Rough figures, taken from calculations and perturbed at random.

Density functional theory with approximate DFT-HSE06 puts the (+1/0) thermodynamic transition level below the conduction band edge for a pair made of Al-site Ge and a N vacancy in AlN at about 2.1 eV.
The (0/-1) thermodynamic transition level below the conduction band edge that approximate DFT-HSE06 assigns to Hf-site Al in ferroelectric orthorhombic HfO2 is about 5.44 eV.
Note on C on Si's site next to interstitial Li in alpha-quartz SiO2 (P3221) (remark: C_Si–Li_i can rearrange into a lower defect): (0/-1) thermodynamic transition level below the conduction band edge with approximate DFT-HSE06 is about 1.45 eV.
If approximate DFT-HSE06 is used for a pair made of N-site C and N-site C in Si2N2O (#36), the resulting (-1/-2) thermodynamic transition level below the conduction band edge is 2.8 eV.
